Estimates, from a fitted model

For each compound: ML-estimated Debye temperature θ_D [K]; ML-estimated rigidity modulus [GPa]; ML-estimated melting point T_m [K]; ML-estimated thermal conductivity [W/(m K)]; ML-estimated volume per atom [Å³]
SrBa₂Sb₂ | 160 14.2 1491 1.36 42
HfCuSi | 400 92 1960 18.6 15.2
Cs2NbP5 | 190 11.6 1144 1.76 30
LuCoN₂ | 410 93 1919 19.1 11.5
P₀.₆Se₀.₄ | 170 7.6 561 3.37 26
TmSi₂Ru₂ | 350 78 2232 28.9 16.1
Lu₂InAg₂ | 200 31.1 1347 20.6 22
PrAg2B2 | 310 50 1469 21.7 15.8
MgPd0.875Ni0.375Sb | 290 38.8 1305 30.4 18.6
TiCoN₂ | 610 112 1863 17.1 9.8
TmSbTe | 230 36.7 1751 12.2 27
GaSb₂Pd₂ | 220 30.8 995 23.6 20
CoAgCl3 | 170 9.1 668 0.82 22
CsCdAs | 170 15.5 1077 1.45 32
CdPdSe | 190 23.4 1171 1.11 19.3
MgCu5 | 330 42.1 1208 190 13.0
Li₂GaNi₃ | 380 46.1 1129 58 12.0
Re₁.₉Sb₀.₁Pt | 380 166 2508 26.2 14.9
PrB2Pd2C | 380 66 1897 14.4 13.0
CCr₂GdSi₂ | 480 100 1872 8.3 14.0
NdNi2Te2C | 230 32.6 1374 4.62 19.2
CaRu₅As₃ | 350 78 1741 8.8 15.6
BaCu₃Ru₄O₁₂ | 470 76 1503 5.3 10.7
ZrPt₂Sn | 190 37.2 1941 9.5 17.8